compound & method & remark & result \\
\hline
amorphous Ta16Ge8Te76 & ML-HSE06 & a learned potential made the glass & predicted gap without tail states 1.35 eV \\
amorphous Si91La9 oxide & ML-HSE06 & a learned potential made the glass & predicted gap with tail states 6.06 eV \\
amorphous Y57Ge43 oxide & ML-r2SCAN & a learned potential made the glass & predicted gap with tail states 3.97 eV \\
amorphous germanium-tellurium (24 at.% Ge and 76 at.% Te) & ML-HSE06 & a learned potential made the glass & predicted gap without tail states 1.24 eV \\
a-Si₂₂Y₁₁.₂Ta₄.₁O₄₅.₇N₁₆.₉ & ML-r2SCAN & a learned potential made the glass & predicted gap with tail states 3.14 eV \\
amorphous As38Se53S9 & ML-r2SCAN+D3 & a learned potential made the glass & predicted gap without tail states 1.72 eV \\
amorphous Ge84Al9Mg7 oxynitride with 26% N & ML-HSE06 & a learned potential made the glass & predicted gap with tail states 3.61 eV \\
amorphous silicon-tellurium (27 at.% Si and 73 at.% Te) & ML-r2SCAN+D3 & a learned potential made the glass & predicted gap without tail states 1.29 eV \\
a-Mg-Si-Al-O (cation ratio Mg:Si:Al = 41:40:19) & ML-r2SCAN & a learned potential made the glass & predicted gap with tail states 4.22 eV \\
amorphous Si87Sr7Sc6 oxide & ML-r2SCAN & a learned potential made the glass & predicted gap with tail states 4.56 eV \\
a-Ga₃Se₂ & ML-HSE06 & a learned potential made the glass & predicted gap without tail states 2.11 eV \\
a-Si$_{0.91}$Sc$_{0.09}$O$_{1.06}$N$_{0.6}$ & ML-r2SCAN & a learned potential made the glass & predicted gap with tail states 3.19 eV \\
amorphous Y53Si32Ti15 oxynitride with 17% N & ML-HSE06 & a learned potential made the glass & predicted gap with tail states 3.83 eV \\
amorphous tellurium-sulfur (65 at.% Te and 35 at.% S) & ML-HSE06 & a learned potential made the glass & predicted gap without tail states 1.30 eV \\
amorphous germanium-arsenic-selenium (8 at.% Ge, 13 at.% As and 79 at.% Se) & ML-r2SCAN+D3 & a learned potential made the glass & predicted gap without tail states 1.68 eV \\
amorphous As11Si4Se85 & ML-r2SCAN+D3 & a learned potential made the glass & predicted gap without tail states 1.66 eV \\
amorphous As95Ti5 oxide & ML-r2SCAN & a learned potential made the glass & predicted gap with tail states 3.18 eV \\
amorphous germanium-selenium (33 at.% Ge and 67 at.% Se) & ML-HSE06 & a learned potential made the glass & predicted gap without tail states 2.21 eV \\
a-Al-La-Mg-Si-O (cation ratio Al:La:Mg:Si = 47:23:16:14) & ML-r2SCAN & a learned potential made the glass & predicted gap with tail states 4.17 eV \\
gallium-germanium-arsenic metallic glass (85 at.% Ga, 7 at.% Ge and 8 at.% As) & ML-HSE06 & a learned potential made the glass & predicted gap without tail states 1.92 eV \\
amorphous Si66Al34 oxynitride with 19% N & ML-HSE06 & a learned potential made the glass & predicted gap with tail states 4.87 eV \\
amorphous As26S12Se62 & ML-r2SCAN+D3 & a learned potential made the glass & predicted gap without tail states 1.71 eV \\
a-Ge-Sr-Mg-O (cation ratio Ge:Sr:Mg = 65:20:15) & ML-r2SCAN & a learned potential made the glass & predicted gap with tail states 3.58 eV \\
a-Mg₂₀.₂Te₁₃.₂Sc₁₀.₆O₄₃.₁N₁₂.₉ & ML-HSE06 & a learned potential made the glass & predicted gap with tail states 3.30 eV \\
a-Al-Ta-Si-O (cation ratio Al:Ta:Si = 62:34:4) & ML-r2SCAN & a learned potential made the glass & predicted gap with tail states 3.86 eV \\
amorphous Si91Ti9 oxynitride with 23% N & ML-HSE06 & a learned potential made the glass & predicted gap with tail states 3.36 eV \\
amorphous germanium-silicon-selenium (12 at.% Ge, 28 at.% Si and 60 at.% Se) & ML-HSE06 & a learned potential made the glass & predicted gap without tail states 2.59 eV \\
a-(Sn₀.₉Si₀.₁)O₂ & ML-r2SCAN & a learned potential made the glass & predicted gap with tail states 2.57 eV \\
amorphous Sr-doped TeO₂ (21 cation % Sr) & ML-r2SCAN & a learned potential made the glass & predicted gap with tail states 2.47 eV \\
a-Si-Al-Y-O (cation ratio Si:Al:Y = 45:37:18) & ML-HSE06 & a learned potential made the glass & predicted gap with tail states 5.69 eV \\
amorphous niobium-germanium-sulfur (7 at.% Nb, 17 at.% Ge and 76 at.% S) & ML-r2SCAN+D3 & a learned potential made the glass & predicted gap without tail states 2.07 eV \\
amorphous germanium-silicon-selenium (11 at.% Ge, 7 at.% Si and 82 at.% Se) & ML-HSE06 & a learned potential made the glass & predicted gap without tail states 2.40 eV \\